Approximate values: calculated results with some random noise added.

Using approximate r²SCAN, we find that the interface segregation energy with respect to a bulk-like site in Si0.75Ge0.25 for substitutional B on Ge or Si sites at the Si0.75Ge0.25/Si(001) interface (2D concentration of 1.69×10¹⁴ atoms per cm²) (remark: the alloy is an ordered stand-in) is -0.04 eV.
Next is Be_B-V_B in c-BN (remark: Be_B–v_B(-3) may not be converged; Be_B–v_B can rearrange into a lower defect), where approximate PBE0 puts the binding energy for Be_B^{-} + V_B^{2-} → (Be_B–V_B)^{3-} (energy released on pairing) at -1.43 eV.
If you need the dopant segregation energy referenced to the bulk for substitutional C on Si site 1 (1 Ni and 3 Si neighbors) in the film of the amorphous Ni0.50Si0.50/Si contact (sample 3), approximate r²SCAN (VASP, relaxed) gives about -0.09 eV.
For As for Si in plane 3 (site 2, with 2 Ge and 2 Si as neighbours) at a contact of amorphous Ti0.50(Si,Ge)0.50 on Si0.5Ge0.5, wide sample 10, the electron barrier height shift at the approximate r²SCAN (Ansatz, on VASP's structure) level of theory is -0.4 eV.
The approximate r²SCAN value of the Em (3D) for diffusion of interstitial Mo in BN (F-43m, cubic, zinc-blende, q = +2) is 1.85 eV.
Note on substitutional P on the As site at the In0.25Ga0.75As/GaAs(001) interface (2D concentration of 1.56×10¹⁴ atoms per cm²): interface segregation energy with respect to a bulk-like site in In0.25Ga0.75As with approximate HSE is -0.01 eV.
For a system consisting of Ta2GaC (0001)/RbHoO2 (0001) (remark: this method failed a lab check: work of separation), the approximate r²SCAN+rVV10 W_sep is about 0.50 J m-2.
Estimated energy change on moving the impurity from bulk germanium to the interface for interstitial chlorine at the interface of Si0.5Ge0.5 grown on (001)-oriented germanium (2D concentration of 1.55×10¹⁴ atoms per cm²) (remark: the alloy is an ordered stand-in) (approximate r²SCAN): -0.27 eV.
The entry for N_O-Sc_Mg in B1 MgO records the approximate HSE binding energy for N_O^{0} + Sc_Mg^{+} → (N_O–Sc_Mg)^{+} (energy released on pairing) as about 0.30 eV.
If you need the barrier to migration in the [0 0 1] direction for diffusion of interstitial Ga in ZrSiO4 (I4_1/amd, tetragonal, zircon-type, q = +3), approximate r²SCAN gives 0.19 eV.
For a system consisting of Sn in place of Ge or Si at the interface of Ge on Si0.25Ge0.75(001) (1.59×10¹⁴ per cm²) (remark: the alloy is an ordered stand-in), the approximate r²SCAN change in the band-edge discontinuities (germanium minus Si0.25Ge0.75) is about 0.00 eV.
The p-type SBH for a Rh (110) contact to 1L-HfS2 (remark: the sheet didn't stay whole; this method failed a lab check: a barrier's change between two contacts, against spectra), according to approximate r²SCAN+rVV10 with HSE06 band edges, is about 0.93 eV.
For reference, the approximate HSE interface segregation energy with respect to a bulk-like site in Si0.5Ge0.5 for interstitial copper at the interface of Si0.5Ge0.5 grown on (111)-oriented silicon (2D concentration of 1.95×10¹⁴ atoms per cm²) (remark: another sort of site lies lower; the alloy is an ordered stand-in) is about -0.2 eV.
The approximate HSE functional places the (2+/-) defect level above the top of the valence band for C_N-C_N in wurtzite GaN (P6_3mc, hexagonal) at 1.30 eV.
For reference, the approximate HSE energy on the Ga site in the fourth atomic layer of In0.5Ga0.5As relative to the main interface site for Sn_Al, Sn_Ga or Sn_In at the In0.5Al0.5As/In0.5Ga0.5As(001) interface (2D concentration of 1.44×10¹⁴ atoms per cm²) is about -0.03 eV.
In the case of Ga_Sn-Na_Sn in tetragonal SnO, the binding energy for neutral defects (energy released on pairing) from approximate HSE is -0.1 eV.
